Surrogate-model predictions

We ran ML-predicted HSE06 on a complex of a V_Cd vacancy and an extra, interstitial O atom in zinc-blende CdTe and found that its association energy for v_Cd(-1) + O_i(0) → v_Cd–O_i(-1) is 0.49 eV.

When substitutional Ca on the Zn site and a single H interstitial on neighbouring sites in zinc-blende ZnS is calculated with ML-predicted HSE06, the binding energy (attraction positive) for Ca_Zn(0) + H_i(-1) → Ca_Zn–H_i(-1) is 0.31 eV.